Tl36V7Fe3Ru (P63/mmc) by ML-DFT-PBEsol -> shear modulus of elasticity 14.6 GPa